# ML estimates for possibly hypothetical materials (not first-principles results)

crystal & space group & case & functional & remark & result \\
\hline
a-Ge$_{0.18}$Te$_{0.35}$S$_{0.47}$ & - & - & ML-r2SCAN with HSE06's shift & a learned potential made the glass; this method failed a lab check & estimated E$_{g}$ (Tauc) 1.1 eV \\
TiN(001) on top of LaOBr(001) (matlockite structure) & - & - & ML-r2SCAN+rVV10 & this method failed a lab check & work of separation 0.3 J m⁻² \\
Y (yttrium) & #229 & N in dilute solid solution & ML-r2SCAN & - & solution energy E$_{sol}$ (elemental solute reference) -2.0 eV \\
Cr1 Ge1 O6 V1 & #4 & - & ML-r2SCAN+U & - & shear modulus μ 117 GPa \\
Cl7 Li13 N5 & #2 & - & ML-r2SCAN+rVV10 & - & valence-band hole effective mass 6 m_e \\
Tb(10$\bar{1}$0) covered by Ti$_{2}$AlC(0001) & - & - & ML-r2SCAN+rVV10 & this method failed a lab check & work of separation 2.9 J m⁻² \\
MoP/Si(100) Schottky contact, with B segregation & - & - & ML-r2SCAN with HSE06 band edges & this method failed a lab check & Schottky barrier to the conduction band 0.6 eV \\
FeAs on Ge(111) & - & - & ML-r2SCAN with HSE06 band edges & this method failed a lab check & Schottky barrier to the conduction band 0.6 eV \\
ordered MgSe$_{0.8}$S$_{0.2}$ & #71 & N substitutional on Se & ML-HSE06 & further charges may be stable & (0/−1) charge transition level above the VBM 0.2 eV \\
Hf & P63/mmc & dilute Al solute & ML-r2SCAN & - & solution energy E$_{sol}$ (elemental solute reference) -0.6 eV \\
HfRhIrSn & I-4m2 & (103) surface & ML-r2SCAN & - & specific surface energy 1.7 J m⁻² \\
Ba2 N4 Pu1 Ti1 & #99 & - & ML-r2SCAN & - & effective mass of electrons 1.3 m_e \\
Li3Sc4Pd4O11 & P-1 & - & ML-r2SCAN & - & estimated energy gap 0.0 eV \\
Pt1 Y8 & #189 & - & ML-r2SCAN & - & ω$_{p}$ 1.7 eV \\
As2 Ca1 K2 Zn1 & #115 & - & ML-r2SCAN+rVV10 & - & formation energy per atom -0.8 eV per atom \\
C1 Ge3 Hf3 Zr1 & #221 & - & ML-r2SCAN & - & shear modulus μ 66 GPa \\
Au8 B1 Rh4 & #227 & - & ML-r2SCAN & without LO-TO splitting & ω$_{max}$(Γ) 416 cm⁻¹ \\
C4 Nb6 O4 Pt1 & #194 & - & ML-r2SCAN & - & electron-phonon resistivity at 300 K 69 μΩ cm \\
Mg$_{3}$BN$_{3}$ (magnesium boronitride) & #123 & C substitutional on N & an ML model of the study of a defect (r2SCAN, against HSE06's band edges, with one trapped carrier's self-interaction removed) & further charges may be stable & energy of formation of the defect with the Fermi energy at the gap centre, in the growth limit that favours it 0.6 eV \\
Cd28 Pb2 S5 Se32 Ti2 & #4 & - & ML-r2SCAN+rVV10 & without LO-TO splitting & ω$_{max}$(Γ) 328 cm⁻¹ \\
Ag1 Al5 Ga1 O17 P3 & #6 & - & ML-r2SCAN & - & formation energy per atom -2.7 eV per atom \\
amorphous yttrium zirconium oxynitride (Zr/(Y+Zr) = 0.29, N/(N+O) = 0.29) & - & - & ML-r2SCAN+rVV10 & a learned potential made the glass & ΔE$_{f}$ -3.1 eV per atom \\
Ge1 S4 Sc6 & #12 & - & ML-r2SCAN & - & shear modulus μ 52 GPa \\
LiAlC2O6 & C2 & - & ML-HSE06 & - & estimated energy gap 7.1 eV \\